# ML estimates for possibly hypothetical materials (not first-principles results)

When bilayer NiBr2 is calculated with ML-r2SCAN+rVV10 (remark: this method failed a lab check), the work of separation is 0.22 J m⁻². When CaS(100) (Fm-3m)/TlBr(110) (Pm-3m) is calculated with ML-r2SCAN+rVV10 (remark: this method failed a lab check), the work of separation is 0.5 J m⁻². When the (001) surface plane of Be2Zr in I4/m is calculated with an ML model of the study of adsorption in HSE06 (starting from r2SCAN's structures), the ΔE_H* (HSE06) is -1.0 eV. When Ru3Sc2Sn in P-3m1 is calculated with ML-r2SCAN meta-GGA, the intrinsic resistivity at 300 K is 11 μΩ cm. We ran ML-r2SCAN with hybrid band edges on the Zr0.7Pr0.3O1.85–InAs interface (remark: a learned potential made the glass; this method failed a lab check; 4f levels left out) and found that its conduction band lineup (insulator measured from the semiconductor) is 3.1 eV. When AlMg3 in I4/mmm is calculated with ML-r2SCAN meta-GGA, the formation enthalpy is 0.0 eV atom⁻¹. When Mn2Sc2Ge2C in C2/m is calculated with ML-r2SCAN meta-GGA, the estimated Eg is 0.0 eV. When Fe5Hf4Sc in P4/mmm is calculated with ML-r2SCAN meta-GGA, the estimated Eg is 0.0 eV. We ran ML-r2SCAN+rVV10 with HSE06 band edges on Pd(111)/ZnTiO3(0001) and found that its Schottky barrier to the conduction band is 2.6 eV. We ran ML-r2SCAN meta-GGA on a film of HfSi3 on HfO2, with 7 interfacial O atoms per nm² (remark: a learned potential made the glass) and found that its unrelaxed work of separation is 3.0 J m⁻². We ran ML-r2SCAN and r2SCAN+rVV10 on C6H18F4O2P2Si in P2_1/c and found that its εs is 3.6. We ran ML-r2SCAN meta-GGA on La3CrCu4Se4S4 in P21/m and found that its lattice contribution to the thermal conductivity at 300 K (directional average, single isotope per element, r2SCAN + BTE) is 1.2 W/mK. When Ir(111)/SrO-terminated SrTiO3(001) is calculated with ML-r2SCAN+rVV10 (remark: this method failed a lab check), the work of separation is 0.9 J m⁻². We ran ML-r2SCAN meta-GGA on amorphous Al43Si37Sc10Ti10 oxide (remark: a learned potential made the glass) and found that its form. energy is -3.1 eV atom⁻¹. When W2HgSe2S2 in R-3m is calculated with ML-r2SCAN+rVV10, the lattice contribution to the thermal conductivity at 300 K (directional average, single isotope per element, r2SCAN + BTE) is 19 W/mK. When a NdSF(001) (P4/nmm)/PbTe(100) (Fm-3m) stack is calculated with ML-r2SCAN+rVV10 with HSE06 band edges (remark: 4f levels left out), the valence band lineup (film measured from the substrate) is -1.9 eV.